# Estimates from a network trained on simulations for known or invented materials

ML-r²SCAN+rVV10 run on Fd-3m La2Zr2O7(110) covered by Fm-3m Rb2PtCl6(110) finished: interface dipole Δ = 0.14 eV
ML-r2SCAN run on rhombohedral Cr3Te4Ti2V3 (#160) finished: predicted electronic band gap Eg with SOC included = 0.00 eV
ML-r²SCAN shifted to the HSE06 gap run on triclinic Ba2Cl8Tc (#1) finished: direct-transition absorption onset at α = 10 × 10⁴ cm⁻¹ = 3.52 eV
ML-r2SCAN run on Y18Mg12Co5Ni5 (Pmc21) finished: charge-current spin polarization Pj = 11 %
ML-r²SCAN+rVV10 run on P6_3/mmc Ti2GaC(0001) covered by Fm-3m TiC(100) finished: work function of TiC minus that of Ti2GaC = -0.21 eV
ML-r2SCAN run on rhombohedral Al3C2Ru3Sc4 (#160) finished: centroid of the phonon DOS = 269 cm-1
ML-r²SCAN+rVV10 run on triclinic Bi20O2S25Te3 (#1) finished: mean acoustic wave velocity = 1.73 km s⁻¹
ML-r2SCAN run on trigonal N6Nb2Ti3 (#164) finished: stiffness coefficient c13 = 150 GPa
ML-r2SCAN run on K3U2O7 (I4/mmm) finished: predicted smallest valence-to-conduction band separation at the same k-point = 0.82 eV
ML-r2SCAN run on hexagonal CsEr3GeS7 (#173) finished: longitudinal piezoelectric e constant maximised over direction = 1.16 C/m²
ML-HSE06 run on monoclinic BaO24Sc9TlW3 (#5) finished: predicted smallest valence-to-conduction band separation at the same k-point = 3.97 eV
ML-HSE06 + SOC run on junction between MgTe0.125S0.875 and AlSb0.375P0.625, (001) orientation, at the in-plane lattice constant of GaAs0.1875Sb0.8125 finished: predicted Eg(AlP0.625Sb0.375) = 1.12 eV
ML-r2SCAN run on tetragonal GaPt4Sr2Zn3 (#115) finished: daylight transmittance of a 10 nm film = 30.3 %
ML-r2SCAN run on AuBi2S4 (Imm2) finished: largest frequency gap in the phonon band structure = 21 cm-1
ML-r2SCAN run on SrMn3AuB (P6/mmm) finished: figure of merit ρ0λ = 25.6 ×10⁻¹⁶ Ω m²
ML-r²SCAN, of the electrons alone, at long wavelengths run on Y2HfSnTe6 (C2/m) finished: birefringence Δn = 0.375